Estimates, from a fitted model

# ML-estimated c-axis lattice constant [Å]; ML-estimated Debye temperature [kelvin]; ML-estimated formation enthalpy [eV atom⁻¹]
NaMnBr3 [R-3] is 13.31, 160, -1.47
Gd2Al4CoGe2 [I4/mmm] is 17.92, 350, -0.68
Zr2PS [P63/mmc] is 12.55, 455, -1.70
CaGa0.0485NiB0.9215N0.94 [P4/nmm] is 10.13, 520, -0.92
TiAl2.4Ga0.6 [I4/mmm] is 10.57, 620, -0.42
MnLu2 [I4/mcm] is 6.25, 185, -0.10
Ba5H2Se3O15 [P6_3mc] is 12.15, 271, -2.12
N2WZn [P63/mmc] is 11.66, 468, -0.48
Ba3Co29Si4B10 [P4/nmm] is 8.64, 445, -0.30
S20Pb12As9F29 [I4/m] is 7.38, 182, -1.39
Gd0.68Yb0.32VO4 [I4_1/amd] is 6.08, 401, -3.15
CeGaSn [P6_3/mmc] is 11.69, 274, -0.68
Nd3BMoO9 [P6_3] is 5.81, 383, -3.18
Ag3TmGe2O7 [P6_3/mcm] is 9.43, 274, -1.70
Rb3DyV2O8 [P-3m1] is 7.43, 298, -2.73
Sr2Zn2CdP2O2 [I4/mmm] is 23.63, 303, -1.48